Estimates for ideal, clean interfaces

ML-estimated r2SCAN+rVV10 run on I4/mmm Bi2O2Se(101) on R-3m MgAl2Se4(0001) finished: ideal work of separation (W_sep) = 0.3 J/m2
ML-estimated r2SCAN+rVV10 run on hexagonal Zr(10-10)/cubic ZrO2(111) (remark: this method failed a lab check: work of separation) finished: ideal work of separation (W_sep) = 1.9 J/m2
ML-estimated r2SCAN+rVV10 run on hexagonal Re(0001)/cubic Nb3Ge(110) finished: ideal work of separation (W_sep) = 4.8 J/m2
ML-estimated r2SCAN+rVV10 run on P6/mmm LaGa2(0001) on C2/m Pt3Si(11-1) finished: ideal work of separation (W_sep) = 3.5 J/m2